Estimated by a model fitted to DFT

formula; theory; work of interfacial separation [J m-2]
Pm-3m LiTl(110) on P6/mmm NdGa2(10-11); surrogate r²SCAN+rVV10; 1.5
R-3m CaCN2(01-12)/F-43m AlSb(110) interface; surrogate r²SCAN+rVV10; 0.5